Learned estimates of DFT results for possibly hypothetical materials.

At the ML-r²SCAN with HSE06's shift level, amorphous Sb₁₅Se₆₇Te₁₈ (remark: a learned potential made the glass; this method failed a lab check) shows a predicted E_g (Tauc) of 0.95 eV.
According to ML-r²SCAN with HSE06's shift, amorphous Al₀.₄₇Ca₀.₃₂Ba₀.₂₁O₀.₄₉₄N₀.₄₉₄ (remark: a learned potential made the glass; this method failed a lab check) has a predicted E_g (Tauc) of 3.07 eV.
At the ML-r²SCAN with HSE06's shift level, amorphous Hf₀.₇₄La₀.₂₆O₁.₀₉₆N₀.₅₁₆ (remark: a learned potential made the glass; this method failed a lab check) shows a predicted E_g (Tauc) of 3.56 eV.
At the ML-r²SCAN with HSE06's shift level, amorphous Si61Zr29P10 oxynitride with 47% N (remark: a learned potential made the glass; this method failed a lab check) shows a predicted E_g (Tauc) of 3.76 eV.
At the ML-r²SCAN with HSE06's shift level, amorphous Ta₃₇S₂₃Bi₄₀ (remark: a learned potential made the glass; this method failed a lab check) shows a predicted E_g (Tauc) of 1.64 eV.
At the ML-r²SCAN with HSE06's shift level, amorphous 51WO₃–49HfO₂ (mol%) (remark: a learned potential made the glass; this method failed a lab check) shows a predicted E_g (Tauc) of 4.16 eV.
At the ML-r²SCAN with HSE06's shift level, amorphous Al58Ti34Ta8 oxide (remark: a learned potential made the glass; this method failed a lab check) shows a predicted E_g (Tauc) of 4.29 eV.
According to ML-r²SCAN with HSE06's shift, amorphous 84.4SiO₂–8.9B₂O₃–2.2Al₂O₃–4.4BaO (mol%) (remark: a learned potential made the glass; this method failed a lab check) has a predicted E_g (Tauc) of 7.39 eV.